Estimated by a model fitted to DFT

1. film of body-centered tetragonal In(101) on ilmenite-type CaSnO3(0001): ML-r2SCAN+rVV10 (remark: this method failed a lab check: work of separation) separation work 0.6 J/m²
2. P6/mmm NbB2(10-11) on Pnma PtGe(001): ML-r2SCAN+rVV10 separation work 2.3 J/m²
3. film of bcc K(110) on trigonal B2O3(01-11): ML-r2SCAN+rVV10 (remark: this method failed a lab check: work of separation) separation work 0.6 J/m²
4. film of rhombohedral Bi(0001) on orthorhombic Na2PtO2(001): ML-r2SCAN+rVV10 (remark: this method failed a lab check: work of separation) separation work 0.3 J/m²
5. film of orthorhombic SrSn(010) on zircon-type CaCrO4(110): ML-r2SCAN+rVV10 (remark: this method failed a lab check: work of separation) separation work 0.9 J/m²
6. Cc Cu2SiS3(010) on I-42m Ag2BaGeS4(110): ML-r2SCAN+rVV10 separation work 0.6 J/m²
7. film of half-Heusler HoAuSn(110) on trigonal La2O2S(01-11): ML-r2SCAN+rVV10 separation work 1.2 J/m²
8. Fddd TiGe2(010) on P-3m1 CaI2(0001): ML-r2SCAN+rVV10 (remark: this method failed a lab check: work of separation) separation work 0.2 J/m²
9. film of hexagonal YCu5(10-10) on orthorhombic Ru5Si3(100): ML-r2SCAN+rVV10 separation work 4.2 J/m²
10. film of cubic LaMg(110) on rhombohedral SrCN2(01-12): ML-r2SCAN+rVV10 (remark: this method failed a lab check: work of separation) separation work 1.1 J/m²
11. film of cubic ScPtSb(110) on cubic LaAlO3(110): ML-r2SCAN+rVV10 separation work 1.6 J/m²
12. film of monoclinic Pd7Se2(10-1) on cubic ZrB12(100): ML-r2SCAN+rVV10 separation work 3.5 J/m²
13. film of tetragonal Mo5Si3(100) on orthorhombic CaAg(010): ML-r2SCAN+rVV10 separation work 2 J/m²
14. I4/mcm W5Si3(100) on P-3m1 BaMg2Sb2(10-11): ML-r2SCAN+rVV10 (remark: this method failed a lab check: work of separation) separation work 1.5 J/m²
15. film of cubic PbS(100) on cubic BaF2(110): ML-r2SCAN+rVV10 separation work 0.5 J/m²
16. film of hexagonal Hf(10-11) on tetragonal Y2BiO2(101): ML-r2SCAN+rVV10 separation work 2.4 J/m²
17. film of fcc Ag(111) on paraelectric BaAl2O4(10-10): ML-r2SCAN+rVV10 (remark: this method failed a lab check: work of separation) separation work 0.9 J/m²
18. film of tetragonal Zr3Te(100) on hexagonal CuScO2(11-20): ML-r2SCAN+rVV10 (remark: this method failed a lab check: work of separation) separation work 1.8 J/m²
19. film of rhombohedral Sb2Te3(0001) on cubic PbSe(100): ML-r2SCAN+rVV10 separation work 0.3 J/m²
20. Pm-3m TiTc(100) on P-4m2 Si3Ge(112) [diamond structure (110)]: ML-r2SCAN+rVV10 (remark: this method failed a lab check: work of separation) separation work 5.2 J/m²
21. film of tetragonal Ba2Nb5O9(001) on cubic LiCl(100): ML-r2SCAN+rVV10 (remark: this method failed a lab check: work of separation) separation work 0.8 J/m²
22. Fm-3m ScSb(100) on P63/mmc Mg(10-10): ML-r2SCAN+rVV10 separation work 1 J/m²
23. film of fcc Th(100) on monoclinic NbTe2(20-1): ML-r2SCAN+rVV10 separation work 1.8 J/m²
24. film of trigonal Ti2O(0001) on hexagonal Ni3N(0001): ML-r2SCAN+rVV10 separation work 6.4 J/m²
25. Mg(0001) on top of BN(0001) (layered boron nitride type): ML-r2SCAN+rVV10 (remark: this method failed its lab check) ideal work of separation (W_sep) 0.2 J/m²
26. film of trigonal CaSb2O6(10-12) on kesterite Cu2ZnSnS4(100): ML-r2SCAN+rVV10 separation work 1 J/m²
27. film of D03 LaMg3(110) on SiC(110) [F-43m]: ML-r2SCAN+rVV10 (remark: this method failed a lab check: work of separation) separation work 2.8 J/m²
28. film of cubic SrPd2(100) on cubic SrTiO3(100): ML-r2SCAN+rVV10 (remark: this method failed a lab check: work of separation) separation work 1.8 J/m²
29. film of cubic TaC(100) on cubic CaTe(100): ML-r2SCAN+rVV10 (remark: this method failed a lab check: work of separation) separation work 0.6 J/m²
30. film of hexagonal Nb2AlC(0001) on hexagonal Hf5Ge3(10-10): ML-r2SCAN+rVV10 separation work 4.4 J/m²
31. P-3m1 ZrTe2(0001) on Cmcm NiB(010): ML-r2SCAN+rVV10 separation work 0.8 J/m²
32. Fm-3m PtIn2(110) on P4/mmm FePt(001): ML-r2SCAN+rVV10 separation work 3 J/m²